A fitted model's guesses for materials that may not exist.

ML-r2SCAN+rVV10 run on C₁₀H₂₄N₂NiO₆ (C2) finished: hole mass = 12.3 m_e
ML-r2SCAN+rVV10 with HSE06 band edges run on BAs(110) covered by V₂GaC(0001) (remark: this method failed a lab check) finished: electron barrier = 1.16 eV
ML-r²SCAN run on Ta₇Te₁₂ (Pbca) finished: resistivity at 300 K = 296 μΩ cm
ML-r2SCAN+U+rVV10 run on RbTlMnI4 (P21/m) finished: estimated band gap = 3.44 eV